- Li2Ca2Ge5O13 (space group P-1): ML-r²SCAN+rVV10 (remark: without LO-TO splitting) highest zone-center phonon frequency 911 cm-1